Machine-learning estimates for known or invented materials

crystal	method	valence offset (film less substrate) [eV]
BaSnO3 (100) (Pm-3m) on top of GaAs (100) (F-43m)	ML-r2SCAN+rVV10 with HSE06 band edges	-2.2
SrZrN2 (10-14) (R-3m) on top of TiO2 (101) (I4_1/amd)	ML-r2SCAN+rVV10 with HSE06 band edges	2.7